| formula | method | remark | hole barrier from the first layer into the second [eV] |
|---|---|---|---|
| interface of Sr0.5Ca0.5Hf0.25Sn0.75O3 with SrZr0.75Hf0.25O3, coherently strained to (001)-oriented NaNbO3 | an ML model of a dielectric-dependent hybrid with spin–orbit coupling | this method failed a lab check | -0.3 |
| interface of silver niobate with calcium zirconate, coherently strained to (001)-oriented Ba0.5Sr0.5Sn0.25Ge0.75O3 | an ML model of a dielectric-dependent hybrid with spin–orbit coupling | this method failed a lab check | 1.2 |
| interface of strontium zirconate with potassium niobate, coherently strained to (001)-oriented AgTaO3 | an ML model of a dielectric-dependent hybrid with spin–orbit coupling | this method failed a lab check | -0.3 |
| interface of strontium zirconate with PbSn0.5Ti0.5O3, coherently strained to (001)-oriented SrZr0.25Sn0.75O3 | an ML model of a dielectric-dependent hybrid with spin–orbit coupling | this method failed a lab check | -1.3 |
| β-AlIn0.25Ga0.75O3/β-Al0.25In0.5Ga1.25O3 on β-Al0.25In0.25Ga1.5O3(−201) | an ML model of a dielectric-dependent hybrid with spin–orbit coupling | this method failed a lab check | -0.4 |
| interface of β-(Al0.75Ga0.25)2O3 with β-AlGaO3, coherently strained to (−201)-oriented β-Ga2O3 | an ML model of a dielectric-dependent hybrid with spin–orbit coupling | this method failed a lab check | -0.2 |
| interface of lead titanate with calcium zirconate, coherently strained to (001)-oriented PbZr0.25Ge0.75O3 | an ML model of a dielectric-dependent hybrid with spin–orbit coupling | this method failed a lab check | 1.5 |
| interface of lead titanate with Ba0.5Sr0.5Sn0.75Ge0.25O3, coherently strained to (001)-oriented BaSnO3 | an ML model of a dielectric-dependent hybrid with spin–orbit coupling | this method failed a lab check | 1.3 |
| interface of β-Al0.75In0.25GaO3 with β-Al0.5In0.25Ga1.25O3, coherently strained to (−201)-oriented β-Al0.75In0.25GaO3 | an ML model of a dielectric-dependent hybrid with spin–orbit coupling | this method failed a lab check | -0.1 |
| interface of KTa0.5Sb0.5O3 with strontium zirconate, coherently strained to (001)-oriented SrTiO3 | an ML model of a dielectric-dependent hybrid with spin–orbit coupling | this method failed a lab check | -0.3 |
| interface of BiYO3 with potassium tantalate, coherently strained to (001)-oriented Sr0.5Pb0.5HfO3 | an ML model of a dielectric-dependent hybrid with spin–orbit coupling | this method failed a lab check | 0.8 |
| interface of SrZr0.25Ti0.75O3 with lanthanum scandate, coherently strained to (001)-oriented Ba0.5Pb0.5TiO3 | an ML model of a dielectric-dependent hybrid with spin–orbit coupling | this method failed a lab check | 0.0 |
| interface of K0.5Ag0.5NbO3 with lanthanum scandate, coherently strained to (001)-oriented SrZr0.5Sn0.5O3 | an ML model of a dielectric-dependent hybrid with spin–orbit coupling | this method failed a lab check | 0.5 |
| interface of β-(Al0.25Ga0.75)2O3 with β-Al0.5In0.25Ga1.25O3, coherently strained to (001)-oriented β-Al1.5Ga0.5O3 | an ML model of a dielectric-dependent hybrid with spin–orbit coupling | this method failed a lab check | -0.1 |
| interface of β-(Al0.125Ga0.875)2O3 with β-Al0.5In0.5GaO3, coherently strained to (010)-oriented β-Ga2O3 | an ML model of a dielectric-dependent hybrid with spin–orbit coupling | this method failed a lab check | -0.2 |
| interface of β-AlGaO3 with β-(In0.125Ga0.875)2O3, coherently strained to (010)-oriented β-In0.25Ga1.75O3 | an ML model of a dielectric-dependent hybrid with spin–orbit coupling | this method failed a lab check | 0.1 |
| interface of β-Al0.25In0.25Ga1.5O3 with β-(Al0.25Ga0.75)2O3, coherently strained to (001)-oriented β-Al1.5In0.25Ga0.25O3 | an ML model of a dielectric-dependent hybrid with spin–orbit coupling | this method failed a lab check | 0.0 |
| interface of SrZr0.25Sn0.75O3 with strontium stannate, coherently strained to (001)-oriented LaScO3 | an ML model of a dielectric-dependent hybrid with spin–orbit coupling | this method failed a lab check | 0.0 |
| interface of BiAlO3 with K0.5Na0.5SbO3, coherently strained to (001)-oriented PbSnO3 | an ML model of a dielectric-dependent hybrid with spin–orbit coupling | this method failed a lab check | 0.9 |
| NaTaO3/KTaO3 on KTa0.5Nb0.5O3(001) | an ML model of a dielectric-dependent hybrid with spin–orbit coupling | this method failed a lab check | 0.0 |
| interface of lead hafnate with potassium niobate, coherently strained to (001)-oriented K0.5Ag0.5NbO3 | an ML model of a dielectric-dependent hybrid with spin–orbit coupling | this method failed a lab check | 0.8 |
| interface of KTa0.5Sb0.5O3 with BaZr0.5Sn0.5O3, coherently strained to (001)-oriented NaTaO3 | an ML model of a dielectric-dependent hybrid with spin–orbit coupling | this method failed a lab check | -0.3 |
| β-Al1.25In0.5Ga0.25O3/β-Al0.75In0.25GaO3 on β-Al0.75Ga1.25O3(001) | an ML model of a dielectric-dependent hybrid with spin–orbit coupling | this method failed a lab check | 0.0 |
| interface of β-Al0.5In0.5GaO3 with β-(Al0.375Ga0.625)2O3, coherently strained to (−201)-oriented β-Ga2O3 | an ML model of a dielectric-dependent hybrid with spin–orbit coupling | this method failed a lab check | 0.5 |
| interface of SrZr0.5Sn0.5O3 with barium titanate, coherently strained to (001)-oriented KTaO3 | an ML model of a dielectric-dependent hybrid with spin–orbit coupling | this method failed a lab check | -1.0 |
| β-AlGaO3/β-Al0.75Ga1.25O3 on β-Al0.25Ga1.75O3(−201) | an ML model of a dielectric-dependent hybrid with spin–orbit coupling | this method failed a lab check | -0.1 |
| β-Al1.25In0.5Ga0.25O3/β-Al1.5In0.5O3 on β-In0.25Ga1.75O3(001) | an ML model of a dielectric-dependent hybrid with spin–orbit coupling | this method failed a lab check | 0.1 |
| interface of β-(Al0.25Ga0.75)2O3 with β-(Al0.75In0.25)2O3, coherently strained to (−201)-oriented β-Al1.5Ga0.5O3 | an ML model of a dielectric-dependent hybrid with spin–orbit coupling | this method failed a lab check | -0.1 |
| interface of β-AlIn0.25Ga0.75O3 with β-Al1.5In0.25Ga0.25O3, coherently strained to (001)-oriented β-Al0.25Ga1.75O3 | an ML model of a dielectric-dependent hybrid with spin–orbit coupling | this method failed a lab check | 0.2 |
| interface of Ba0.5Sr0.5Sn0.25Ge0.75O3 with Ba0.5Sr0.5Sn0.75Ge0.25O3, coherently strained to (001)-oriented CaZrO3 | an ML model of a dielectric-dependent hybrid with spin–orbit coupling | this method failed a lab check | 0.5 |
| LaScO3/LaAlO3 on SrTiO3(001) | an ML model of a dielectric-dependent hybrid with spin–orbit coupling | this method failed a lab check | 0.0 |
| interface of silver tantalate with strontium titanate, coherently strained to (001)-oriented SrTiO3 | an ML model of a dielectric-dependent hybrid with spin–orbit coupling | this method failed a lab check | 0.3 |